| formula | space group | system | method | E_form [eV] |
|---|---|---|---|---|
| CoNi2Cu4 | I4/mmm | neutral Ni vacancy, Ni-rich | ML-r2SCAN | 1.24 |
| Zr₄BN₃ | Cmcm | neutral B vacancy (V(B)), in the boron-rich limit | ML-r2SCAN | 1.89 |
| PaMn₂Tl₃S₆ | C2/m | neutral Pa vacancy (V(Pa)), in the protactinium-rich limit | ML-r2SCAN | 6.83 |
| Rh₃Pt₅NiIn₆Zr₁₈ | P2₁/c | neutral In vacancy (V(In)), in the indium-rich limit | ML-r2SCAN | 2.90 |
| Cd₄Te₂SeS | I4̄ | neutral S vacancy (V(S)), in the sulfur-rich limit | ML-r2SCAN | 2.97 |
| Y2MnGaW4C7 | Cmm2 | neutral Ga vacancy, Ga-rich | ML-r2SCAN | 1.27 |
| Cd₂Cu₂Ba₂S₅ | C2/m | neutral S vacancy (V(S)), in the sulfur-rich limit | ML-r2SCAN | 2.54 |
| Mg6Ga2N | P4/mmm | neutral N vacancy, N-rich | ML-r2SCAN | 2.83 |
| CuRa₄AsSe₃ | P3̄m1 | neutral Se vacancy (V(Se)), in the selenium-rich limit | ML-r2SCAN | 4.85 |
| Y9Zr3Nb3PdRh24 | R3m | neutral Y vacancy, Y-rich | ML-r2SCAN | 3.40 |
| Os₂Si₃ | P4̄c2 | neutral Os vacancy (V(Os)), in the osmium-rich limit | ML-r2SCAN | 3.22 |
| Tl2MnAs2S5 | Cmce | neutral Mn vacancy, Mn-rich | ML-r2SCAN | 3.02 |